Machine-learning estimates, not calculations

Within ML-predicted r²SCAN+rVV10, the lanthanum(0001) (P63/mmc)/lithium phosphide (10-10) (P63/mmc) interface (remark: this method failed a lab check: work of separation) is found to have an interfacial work of separation of 0.95 J/m2.

the LaCuO2(01-12) (R-3m)/magnesium germanium arsenide (100) (I-42d) interface was studied in ML-predicted r²SCAN+rVV10, where its interfacial work of separation equals 1.06 J/m2.

the titanium cobalt antimonide (110) (F-43m)/lead titanate (100) (P4mm) interface was studied in ML-predicted r²SCAN+rVV10, where its interfacial work of separation equals 1.73 J/m2.

I4/mcm W5Si3(100) on P6/mmm SrPd5(11-21) was studied in ML-predicted r²SCAN+rVV10, where its interfacial work of separation equals 3.42 J/m2.

Within ML-predicted r²SCAN+rVV10, the praseodymium oxytelluride (101) (I4/mmm)/lutetium orthovanadate (100) (I41/amd) interface is found to have an interfacial work of separation of 0.72 J/m2.

Cmcm YSi(001) on Fddd TiGe2(010) was studied in ML-predicted r²SCAN+rVV10, where its interfacial work of separation equals 1.77 J/m2.

Within ML-predicted r²SCAN+rVV10, the Ca3SiO(001) (Pnma)/CuRhO2(10-14) (R-3m) interface is found to have an interfacial work of separation of 3.54 J/m2.

Pm-3m NdZn(110) on R-3c NaNO3(11-20) was studied in ML-predicted r²SCAN+rVV10 (remark: this method failed a lab check: work of separation), where its interfacial work of separation equals 1.41 J/m2.

Within ML-predicted r²SCAN+rVV10, the PtCoO2(0001) (R-3m)/Sr2Ru3O10(100) (C2/m) interface is found to have an interfacial work of separation of 2.42 J/m2.

the iron(100) (Im-3m)/Zr5Al3C(10-10) (P63/mcm) interface was studied in ML-predicted r²SCAN+rVV10, where its interfacial work of separation equals 4.14 J/m2.

Pnnm CaCl2(110) on P42/mnm MnF2(101) was studied in ML-predicted r²SCAN+rVV10, where its interfacial work of separation equals 0.61 J/m2.

Within ML-predicted r²SCAN+rVV10, the molybdenum monocarbide (10-10) (P-6m2)/copper aluminum disulfide (110) (I-42d) interface (remark: this method failed a lab check: work of separation) is found to have an interfacial work of separation of 1.44 J/m2.

the Nb3B2(100) (P4/mbm)/4H silicon carbide (10-10) interface was studied in ML-predicted r²SCAN+rVV10 (remark: this method failed a lab check: work of separation), where its interfacial work of separation equals 3.59 J/m2.

the chrome carbide (001) (Pnma)/vanadium diboride (10-12) (P6/mmm) interface was studied in ML-predicted r²SCAN+rVV10, where its interfacial work of separation equals 5.03 J/m2.

Within ML-predicted r²SCAN+rVV10, I222 Ag2BaSnSe4(010) on R-3m RbLuSe2(0001) is found to have an interfacial work of separation of 0.33 J/m2.

C2/m CuAl(10-1) on P6/mmm AlB2(0001) was studied in ML-predicted r²SCAN+rVV10, where its interfacial work of separation equals 2.45 J/m2.